Surrogate-model predictions for known or invented materials (not simulated directly).

Crystal; Symmetry; System; Functional; Result
K2Mo2O7 (potassium dimolybdate); R-3m; temperature: 300; ML-r2SCAN+rVV10; isotopically pure average lattice thermal conductivity at 300 K (r2SCAN, BTE) 0.88 W/(m·K)
Ca2ScTaN4; Pmn21; at 300 K; ML-DFT-r2SCAN; κ_lat without phonon-isotope scattering 15.5 W/(m·K)
CaSrCeSiO6; P-1; -; ML-DFT-r2SCAN; isotopically pure average lattice thermal conductivity at 300 K (r2SCAN, BTE) 1.73 W/(m·K)
BaY2SnSe6; Pnma; at 300 K; ML-DFT-r2SCAN; κ_lat without phonon-isotope scattering 1.12 W/(m·K)
ordered Ga1.25Al0.75O3; Cm; temperature: 300; ML-DFT-r2SCAN; isotopically pure average lattice thermal conductivity at 300 K (r2SCAN, BTE) 19.0 W/(m·K)
CuLu2O4; P4_2/mbc; at 300 K; ML-DFT-r2SCAN; κ_lat without phonon-isotope scattering 7.3 W/(m·K)
Li4AlSbO6; C2; -; ML-DFT-r2SCAN; isotopically pure average lattice thermal conductivity at 300 K (r2SCAN, BTE) 5.7 W/(m·K)
LaAg2SbTe2Se2; P-3m1; -; ML-DFT-r2SCAN; isotopically pure average lattice thermal conductivity at 300 K (r2SCAN, BTE) 0.57 W/(m·K)